Estimates for ideal, clean interfaces

[ML-estimated r²SCAN+rVV10] Cu(111)/TaN-terminated ε-Fe2N-type Ta₂N(10−11) (remark: this method has passed no lab check, and failed one on pairs that react): work of separation = 2.6 J/m²